These calculated values have been blurred a little, so none is exact

approximate r2SCAN gives substitutional Ti on the Nb sublattice diffusing with a Nb vacancy in Nb (bcc) a migration barrier (in all three dimensions) of 0.5 eV.

approximate HSE06 gives a V_O vacancy beside a F atom occupying an O site in θ-Al2O3 (C2/m) a position of the +1/0 level above the VBM of 5.48 eV.

approximate HSE06 predicts that substitutional Sn on the Hf site and the Nb_Hf substitutional defect side by side in monoclinic HfO2 has a +1/0 level below the conduction band minimum of 1.82 eV.

approximate HSE06 predicts that Al on B's site next to N on B's site in bulk hexagonal BN (remark: some electrons of Al_B–N_B(-2) may be the host's own; the host may rearrange around Al_B–N_B(-2); some electrons of Al_B(-2) may be the host's own) has a binding energy (positive if they attract) (Al_B(-2) + N_B(0) → Al_B–N_B(-2)) of 0.69 eV.

approximate HSE06 gives Ta on interstitial sites [+2] in zinc-blende ZnSe (unpaired electrons: 3) (remark: If the spin changes on the way, to 1 unpaired electrons, the barrier in r2SCAN could be as low as 1.30 eV) a rate-limiting migration barrier (in all three dimensions) of 1.61 eV.

approximate HSE06 gives mobile interstitial P in charge state -1 in zinc-blende CdTe (remark: In r2SCAN, at the highest saddle, a mostly filled level lies 0.28 eV above the host's conduction edge, so with that method's gap the defect may not hold this charge there) a diffusion barrier (in all three dimensions) of 0.03 eV.

approximate HSE06 predicts that Mg on In's site next to P on In's site in zinc-blende InP has a binding energy (attraction positive) for Mg_In(-1) + P_In(0) → Mg_In–P_In(-1) of 0.52 eV.

approximate r2SCAN gives the interstitial C atom in Pt (Fm-3m) (fcc) a migration barrier (in all three dimensions) of 0.5 eV.

approximate HSE06 predicts that W at a site normally held by Hf as a nearest neighbour of La substituting for Zr in Hf0.5Zr0.5O2 in hafnia's polar orthorhombic form, with Hf and Zr in alternate (001) planes has a transition level below conduction band (+1/0) of 2.27 eV.

approximate r2SCAN gives N_int^-3 in La2O3 (hexagonal) a migration barrier (within the (0 0 1) plane) of 1.21 eV.

approximate HSE06 gives the C_Si-N_i complex in 4H-SiC (remark: C_Si–N_i(0) can rearrange into a lower defect; C_Si–N_i(-1) can rearrange into a lower defect; C_Si–N_i can rearrange into a lower defect) a 0/-1 thermodynamic level (from VBM) of 1.44 eV.

approximate HSE06 gives Al occupying one Zr site directly beside Ta substituting for Zr in monoclinic ZrO2 an energy of the 0/-1 transition above the valence band top of 4.54 eV.

approximate HSE06 gives a nearest-neighbor pair of a H_i interstitial and As at a Ge site in diamond-cubic Ge a neutral-state association energy of 1.04 eV.

approximate HSE06 predicts that the Sn_Ga substitutional defect as a nearest neighbour of a single In vacancy in crystalline InGaZnO4, with Ga and Zn ordered in rows (remark: Sn_Ga–v_In(-1) can rearrange into a lower defect; Sn_Ga–v_In can rearrange into a lower defect) has a binding energy of the -1 complex of 0.2 eV.

approximate HSE06 gives substitutional Ca on the La site adjacent to F substituting for O in rhombohedral LaAlO3 a fixed-charge binding energy for Ca_La(0) + F_O(+1) → Ca_La–F_O(+1) of 0.4 eV.

approximate HSE06 predicts that B on Si's site next to interstitial F in silicon has a binding energy evaluated at mid-gap of 0.81 eV.

approximate HSE06 gives a single Al atom replacing Ge with F occupying one O site as its nearest neighbour in α-quartz GeO2 (P3121) a ε(+1/0) referenced to the valence band edge of 0.51 eV.

approximate HSE06 gives substitutional Cl on the Se site directly beside Ta at a site normally held by W in bulk 2H-WSe2 a binding energy of the 0 complex of 0.68 eV.

approximate HSE06 predicts that the 1NN complex of a single Si atom replacing Ga with the N_i defect in wurtzite GaN (P63mc) has a reaction energy gain for Si_Ga(+1) + N_i(0) → Si_Ga–N_i(+1) of 0.39 eV.

approximate r2SCAN predicts that Si_int [+2] in zinc-blende BAs (remark: In r2SCAN a form with the displaced host atom further from the guest, or the host further rearranged, lies up to 0.8 eV below the lowest compact form) has a migration energy (in all three dimensions) of 1.64 eV.

approximate r2SCAN gives antimony migration by the interstitial mechanism in ZnTe (F-43m) (zinc-blende, charge -1) (remark: The final single points moved r2SCAN's barrier by +0.14 eV, so it depends on the k-points, or on which electronic state a run finds) a rate-limiting migration barrier (in all three dimensions) of 0.53 eV.

approximate HSE06 predicts that the nearest-neighbour configuration of one N atom in place of a host O atom and a single O vacancy in beta-Ga2O3 (C2/m) has a binding energy when E_F lies at mid-gap of 0.75 eV.

approximate HSE06 predicts that a nearest-neighbor pair of the gallium vacancy and zinc in place of one gallium atom in zinc-blende GaSb (F-43m) (remark: the host may rearrange around Zn_Ga–v_Ga(0)) has a binding energy (positive if they attract) (Zn_Ga(-1) + v_Ga(-1) + 2 h⁺ → Zn_Ga–v_Ga(0)) of 0.16 eV.

approximate HSE06 gives interstitial O in cubic In2O3 a transition level below conduction band (0/-2) of 0.22 eV.